Rough figures, taken from calculations and perturbed at random.

Here the E_seg per defect for a Σ7(123) grain boundary in Rh with F in hole 1 is given by approximate r²SCAN (VASP, on a learned potential's structure, cutoff ev: 450, mesh ang: 32, semicore: True) as about -1.9 eV.
For the C-decorated (10-11) grain boundary of Ru (interstitial site no. 3), the E_seg per defect at the approximate r²SCAN (Ansatz, on a learned potential's structure, mesh ang: 32) level of theory is about -0.5 eV.
For a Σ11(113) grain boundary in Cu with S in hole 2 and O for its tight atom, in a 2-fold cell, the E_seg per defect at the approximate r²SCAN (Ansatz, on a learned potential's structure, coarse mesh) level of theory is about -0.19 eV.
The approximate r2SCAN result for the E_seg per defect of a Σ5 (100) twist grain boundary in Cu with O at interstitial site 2 and substitutional S at the tight site is about -0.15 eV.
The approximate r²SCAN (VASP, on a learned potential's structure, coarse mesh) data give the E_seg per defect for a Σ11(113) grain boundary in Ir with substitutional P at the loose site as -1.62 eV.
Applied to the Ir Σ11(113) grain boundary with Si substituted at the tight site, approximate r²SCAN (Ansatz, on a learned potential's structure, coarse mesh) gives the E_seg per defect as about -0.52 eV.
Note on a (10-11) grain boundary in Ru with C at interstitial sites 1 and 3: E_seg per defect with approximate r2SCAN is about -0.25 eV.
[approximate r²SCAN (Ansatz, relaxing)] The E_seg per defect for a Σ19(331) boundary in copper with sulfur replacing the host atom at the spacious site in a cell enlarged 2-fold is about -0.6 eV.
The E_seg per defect for a Σ3(111) grain boundary in Mo with C in hole 3, according to approximate r2SCAN, is about -1.47 eV.
For the E_seg per defect for the S-doped Cu Σ5(210) GB (interstitial site 1), the approximate r²SCAN (Ansatz, on a learned potential's structure, grain ang: 16, mesh ang: 48, relaxed ang: 11) value is -1.00 eV.
Next is a (11-21) grain boundary in Ru with O in hole 1, where approximate r²SCAN (Ansatz, on a learned potential's structure, mesh ang: 32) puts the E_seg per defect at -1.12 eV.
In approximate LDA (VASP, on a learned potential's structure), the E_seg per defect associated with the Cu Σ7(111) twist GB with one vacancy at the loose site and one at the tight site is -0.21 eV.
As for a Σ3(112) boundary in molybdenum containing an interstitial sulfur impurity at site 1, the E_seg per defect with approximate LDA (Quantum ESPRESSO, on a learned potential's structure, mesh ang: 31) comes out at -0.9 eV.
